Formula & Space group & Theory & Result \\
\hline
Au$_{2}$NiSi$_{2}$ & I4/mmm, No. 139 & ML-DFT (r2SCAN) & mean linear CTE at 300 K 15.4 ×10⁻⁶ K⁻¹ \\
AlNbO$_{3}$ & C2/m, No. 12 & ML-r2SCAN, quasi-harmonic to first order & r²SCAN orientation-averaged coefficient of linear thermal expansion at 300 K 3.2 ×10⁻⁶ K⁻¹ \\
BeLi$_{4}$P$_{2}$ & I2$_{1}$2$_{1}$2$_{1}$, No. 24 & ML-r2SCAN+rVV10, quasi-harmonic to first order & r²SCAN orientation-averaged coefficient of linear thermal expansion at 300 K 23.5 ×10⁻⁶ K⁻¹ \\
LaNbO$_{4}$ & C2/c, No. 15 & ML-DFT (r2SCAN) & mean linear CTE at 300 K 11.7 ×10⁻⁶ K⁻¹ \\
FeGeSc & Pnnm, No. 58 & ML-DFT (r2SCAN) & mean linear CTE at 300 K 11.0 ×10⁻⁶ K⁻¹ \\
CaSc3Co8Ge2N3 & I-4 & ML-DFT (r2SCAN) & mean linear CTE at 300 K 10.0 ×10⁻⁶ K⁻¹ \\
Dy$_{3}$O$_{6}$Y & Ia-3, No. 206 & ML-r2SCAN, quasi-harmonic to first order & r²SCAN orientation-averaged coefficient of linear thermal expansion at 300 K 6.5 ×10⁻⁶ K⁻¹ \\
La$_{8}$Te & P-62m, No. 189 & ML-DFT (r2SCAN) & mean linear CTE at 300 K 12.8 ×10⁻⁶ K⁻¹ \\
AlLuO$_{3}$ & R-3c, No. 167 & ML-r2SCAN, quasi-harmonic to first order & r²SCAN orientation-averaged coefficient of linear thermal expansion at 300 K 7.4 ×10⁻⁶ K⁻¹ \\
Al$_{9}$GeLiN$_{6}$O$_{7}$ & P2$_{1}$2$_{1}$2$_{1}$, No. 19 & ML-r2SCAN, quasi-harmonic to first order & r²SCAN orientation-averaged coefficient of linear thermal expansion at 300 K 3.0 ×10⁻⁶ K⁻¹ \\
CaCoO$_{2}$ & P6$_{3}$/mmc, No. 194 & ML-r2SCAN, quasi-harmonic to first order & r²SCAN orientation-averaged coefficient of linear thermal expansion at 300 K 12.9 ×10⁻⁶ K⁻¹ \\
Bi$_{2}$O$_{8}$Ti$_{2}$ & C2/c, No. 15 & ML-r2SCAN+rVV10, quasi-harmonic to first order & r²SCAN orientation-averaged coefficient of linear thermal expansion at 300 K 8.9 ×10⁻⁶ K⁻¹ \\